Properties predicted by machine learning for materials that may not exist (not calculations):

compound, space group, case, theory, remark, formation energy with Fermi level in mid gap [eV]
ε-gallium(II) selenide, -, "substitutional F on the Se site (FSe), in the growth that favours it most", ML-r2SCAN+rVV10 with HSE06 band edges, further charges may be stable, 1.7
Na3SbO3, I-43m, "O interstitial (O_i), in the growth that favours it most", ML-r2SCAN with HSE06 band edges, further charges may be stable, 1.8